Machine-learning estimates for known or invented materials (not simulated directly):

| Formula | Space group | Theory | Interband ε2 (0.5 eV) |
|---|---|---|---|
| Ba2HfAl3Sn4 | Pm-3n | ML-r2SCAN meta-GGA | 47 |
| PtAl6Ge2 | P-1 | ML-r2SCAN meta-GGA | 54 |
| ThMg3Pd | P21/m | ML-r2SCAN meta-GGA | 91 |
| Hf5SnGe2 | I4/mcm | ML-r2SCAN meta-GGA | 66 |
| Sc2AuIn | P4/mmm | ML-r2SCAN meta-GGA | 32.2 |
| SrAuGa | P-6m2 | ML-r2SCAN meta-GGA | 28.3 |
| Ge3Sr5 | I4/mmm | ML-r2SCAN meta-GGA | 6.1 |
| LaSmAg5Ge2 | P4/mmm | ML-r2SCAN meta-GGA | 37.1 |
| ZrTi7Ni5 | I4/mmm | ML-r2SCAN meta-GGA | 105 |
| Y4HgSe2Te | P2/m | ML-r2SCAN meta-GGA | 37.8 |
| SrFeIr4 | F-43m | ML-r2SCAN meta-GGA | 83 |
| YPtIn | P-62m | ML-r2SCAN meta-GGA | 40.2 |
| La2Rh4PtSb3 | P-4m2 | ML-r2SCAN meta-GGA | 55 |
| Sr2Mg2CoSn4GeSb3 | P3m1 | ML-r2SCAN meta-GGA | 12.7 |
| CrPd6Cu | P4/mmm | ML-r2SCAN meta-GGA | 120 |
| Sc3U2Ni21Pd12 | Cmmm | ML-r2SCAN meta-GGA | 97 |